MnBC4N4 (P-43m); ML-r²SCAN; conduction-band density-of-states effective mass: 6.1 m0
Zn(H2VO2)2 (Pmma); ML-r2SCAN with spin–orbit coupling; VB spin splitting: 0.00 meV
PI3Cl8 (P-1); ML-r2SCAN with spin–orbit coupling; spin-splitting parameter α of the valence band: 0.0000 eV Å
Nd3CuSnS7 (P63); ML-r2SCAN+rVV10 shifted to the HSE06 gap; birefringence at 589 nm: 0.059
Mg2Zn2Ga7Cu3Rh (R3); ML-r²SCAN; elastic constant C11: 135 GPa
C32H28CaO14PdP4 (C2/m); ML-r2SCAN with spin–orbit coupling; spin-splitting parameter α of the valence band: 0.0000 eV Å
Ba8As2P3 (Cmmm); ML-r2SCAN+rVV10; imaginary part of the interband dielectric function at 0.75 eV: 1.07
film of Bi(0001) on X1 oxyorthosilicate-type La2SiO5(−101); ML-r2SCAN+rVV10 (remark: this method failed a lab check); equilibrium contact angle: 82 degrees
film of Cu(111) on MnP-type IrSi(011); ML-r2SCAN+rVV10; interfacial distance: 1.74 Å
Ga3AlP4 (I-42m); ML-r²SCAN; largest piezoelectric energy harvesting (PEH) figure of merit: 0.15 GPa
SrMg2Cd4P12 (C2), at 300 K; ML-r2SCAN+rVV10; specific-heat-weighted anharmonic phonon linewidth in percent of frequency: 2.09
HCdInF6 (P-31c); ML-r²SCAN; spacing of the two lowest CBs: 1.48 eV
LaY2Pd (P4mm); ML-r²SCAN; DOS at the Fermi level: 0.709 per eV per atom
PaGeTe (I4/mmm); ML-r2SCAN+rVV10; density ρ: 9.7 g cm⁻³
CuGeO4 (Cmmm); ML-r2SCAN+rVV10; E(lowest non-FM order) − E(FM): -10 meV per magnetic atom
CaAgLuF6 (P4_2nm); ML-r²SCAN; absolute hydrostatic piezoelectric constant dh: 0.25 pC/N
Sc14Mn2VSi7S11 (Cmcm); ML-r2SCAN+rVV10; light transmittance τv of a 10 nm layer: 38.0 %
La2Zn3Ga3RhAu (P-4m2); ML-r²SCAN; Debye temp.: 225 K
SrPd3CuN (P3m1); ML-r²SCAN; intensity reflection coefficient at 450 nm: 47.2 %
Sr3Zn3In2 (Cmcm); ML-r²SCAN; lightness in the CIE L*a*b* color space: 80.7
Ag6Br5F (C2/m); ML-HSE; estimated band gap with SOC: 1.76 eV
Mn6PdRh (Fm-3m); ML-r²SCAN; intensity reflection coefficient at 650 nm: 56.8 %
LaAu2In2 (P4/nmm); ML-r²SCAN; longitudinal sound velocity: 3.30 km/s
La12InSn3PdRh3 (P2_1/m); ML-r²SCAN; square root of the mean-square Fermi velocity: 2.03 ×10⁵ m/s